# Estimates from a network trained on simulations for real and hypothetical materials (not calculations)

[ML-r2SCAN, quasi-harmonic to first order] Sn7Ag2Ca6 (space group I-4m2): r2SCAN-calculated average linear thermal expansivity at T = 300 K = 17.0 10⁻⁶/K
[ML-r²SCAN] Al7CrTa24 (space group P-6m2): shear modulus = 72 GPa
[ML-r²SCAN] ReLuC2 (space group P6_3/mmc): shear modulus = 176 GPa
[ML-r2SCAN+rVV10] TaB2(10-12) [P6/mmm] on top of YAg(110) [Pm-3m] (remark: this method failed a lab check): interfacial work of separation = 3.37 J m⁻²